Estimates for ideal, clean interfaces

α-Li3N(11-20)/orthorhombic Ca2Sn(001) interface
functional: ML-r2SCAN+rVV10
work of separation per unit area: 1.16 J m-2

rhombohedral TlBiS2(10-14)/cubic Mg3NF3(100) interface
functional: ML-r2SCAN+rVV10
work of separation per unit area: 0.91 J m-2

Pm-3m ScAl3(100) on Fd-3m ZnGa2O4(100)
functional: ML-r2SCAN+rVV10
remark: this method failed a lab check: work of separation
work of separation per unit area: 2.92 J m-2

hexagonal Ti2AlC(0001)/hexagonal VP(10-10) interface
functional: ML-r2SCAN+rVV10
work of separation per unit area: 3.83 J m-2

hexagonal Ru(10-10)/hcp Lu(10-11) interface
functional: ML-r2SCAN+rVV10
work of separation per unit area: 4.59 J m-2

rhombohedral LaAlO3(10-11)/cubic ZrO2(111) interface
functional: ML-r2SCAN+rVV10
work of separation per unit area: 0.99 J m-2

cubic Ba3SnO(100)/cubic HfRu(110) interface
functional: ML-r2SCAN+rVV10
work of separation per unit area: 1.94 J m-2

TiAl(101)/WSi-terminated W5Si3(110) (W5Si3 type)
functional: ML-r2SCAN+rVV10
remark: this method has passed no lab check, and failed one on pairs that react
interface separation energy: 4.14 J m-2

Pm-3m NdB6(111) on R3m MoS2(0001)
functional: ML-r2SCAN+rVV10
remark: this method failed a lab check: work of separation
work of separation per unit area: 0.45 J m-2

Pnnm Zr2Se(100) on P63/mmc Mg3BN3(10-10)
functional: ML-r2SCAN+rVV10
remark: this method failed a lab check: work of separation
work of separation per unit area: 1.85 J m-2

cubic TiIr3(111)/AlB2-type ThNi2(0001) interface
functional: ML-r2SCAN+rVV10
work of separation per unit area: 4.51 J m-2

cubic LaNi2(111)/cubic YIr2(111) interface
functional: ML-r2SCAN+rVV10
work of separation per unit area: 4.33 J m-2

rhombohedral Y2C(10-14)/perovskite Ti3AlC(100) interface
functional: ML-r2SCAN+rVV10
work of separation per unit area: 2.24 J m-2

α-Ti3SiC2(0001)/rhombohedral MoB2(10-11) interface
functional: ML-r2SCAN+rVV10
work of separation per unit area: 5.41 J m-2

cubic CsCl(110)/tetragonal Ba2CaWO6(101) interface
functional: ML-r2SCAN+rVV10
work of separation per unit area: 0.75 J m-2

AgMg(110)/Bi2O3(010) (bismite type)
functional: ML-r2SCAN+rVV10
remark: this method failed a lab check: a work of adhesion's change between two substrates
interface separation energy: 0.75 J m-2

hexagonal Pt2Ge(10-10)/monoclinic Nb2O5(001) interface
functional: ML-r2SCAN+rVV10
remark: this method failed a lab check: work of separation
work of separation per unit area: 0.74 J m-2

Fe(110)/Zr-terminated SrZrO3(101) (orthorhombic perovskite type)
functional: ML-r2SCAN+rVV10
remark: this method failed a lab check: a work of adhesion's change between two substrates
interface separation energy: 1.69 J m-2

tetragonal WSi2(101)/CsCl-type TbZn(110) interface
functional: ML-r2SCAN+rVV10
work of separation per unit area: 3.06 J m-2

tetragonal TaP(001)/orthorhombic Ca2Sn(100) interface
functional: ML-r2SCAN+rVV10
remark: this method failed a lab check: work of separation
work of separation per unit area: 2.2 J m-2

tetragonal Sr3Ti2O7(001)/hexagonal WS2(0001) interface
functional: ML-r2SCAN+rVV10
work of separation per unit area: 0.43 J m-2

La(001)/N-terminated Ta2N(0001) (ε-Fe2N type)
functional: ML-r2SCAN+rVV10
remark: this method has passed no lab check, and failed one on pairs that react
interface separation energy: 3.03 J m-2

Heusler Co2MnSn(111)/trigonal HfSe2(0001) interface
functional: ML-r2SCAN+rVV10
remark: this method failed a lab check: work of separation
work of separation per unit area: 1.31 J m-2

tetragonal YB4(110)/cubic SrMg(100) interface
functional: ML-r2SCAN+rVV10
work of separation per unit area: 2.72 J m-2

Fd-3m LuRh2(111) on Pmmn Ag3Sn(100)
functional: ML-r2SCAN+rVV10
work of separation per unit area: 2.94 J m-2

orthorhombic CaTi2O4(010)/orthorhombic VB(010) interface
functional: ML-r2SCAN+rVV10
work of separation per unit area: 3.27 J m-2

hexagonal YGa2(10-11)/pyrite-type CuS2(110) interface
functional: ML-r2SCAN+rVV10
work of separation per unit area: 2.48 J m-2

cubic BaNbO3(100)/orthorhombic RuAs2(010) interface
functional: ML-r2SCAN+rVV10
remark: this method failed a lab check: work of separation
work of separation per unit area: 1.31 J m-2

tetragonal TiAl3(001)/trigonal SnSe2(0001) interface
functional: ML-r2SCAN+rVV10
remark: this method failed a lab check: work of separation
work of separation per unit area: 2.7 J m-2

fcc Pt(100)/cubic K2SiF6(111) interface
functional: ML-r2SCAN+rVV10
remark: this method failed a lab check: work of separation
work of separation per unit area: 0.3 J m-2

Pnma Sr2Si(001) on R-3c AlF3(10-11)
functional: ML-r2SCAN+rVV10
work of separation per unit area: 1.38 J m-2

hexagonal Yb3Si5(10-11)/orthorhombic ScSi(010) interface
functional: ML-r2SCAN+rVV10
work of separation per unit area: 1.63 J m-2